Learned estimates of DFT results for materials that may not exist (not first-principles results):

Cs2Be7FeHf8Te8 (space group I4/mmm) by ML-r²SCAN+rVV10 => formation enthalpy -0.71 eV per atom
Mg3Co5Bi2Ru3O25 (space group Fmm2, orthorhombic) by ML-r²SCAN+U => formation enthalpy -1.29 eV per atom
Na8Pb4TeS7 (space group Pm, monoclinic) by ML-rev-vdW-DF2 => formation enthalpy -0.92 eV per atom
Li2AgThCl8 (space group P-1, triclinic) by ML-r²SCAN => formation enthalpy -1.82 eV per atom
InBa6Sn (space group P-6m2, hexagonal) by ML-r²SCAN => formation enthalpy -0.39 eV per atom
CoC4O4 (space group Pnma, orthorhombic) by ML-r²SCAN+rVV10 => formation enthalpy -0.66 eV per atom
Ta4OSe7S (space group P3m1, trigonal) by ML-r²SCAN+D4 => formation enthalpy -1.10 eV per atom
ZnZr2Pd3 (space group P-3m1) by ML-r²SCAN => formation enthalpy -0.61 eV per atom
YHf2Zr10C8O8 (space group C2/m, monoclinic) by ML-r²SCAN => formation enthalpy -2.15 eV per atom
GdMnSbO6 (space group P312, trigonal) by ML-HSE => formation enthalpy -2.22 eV per atom
La3Y3Al10O24 (space group Ia-3d, cubic) by ML-r²SCAN => formation enthalpy -3.54 eV per atom
Tl3B2Se4 (space group R-3m, rhombohedral) by ML-r²SCAN+rVV10 => formation enthalpy -0.30 eV per atom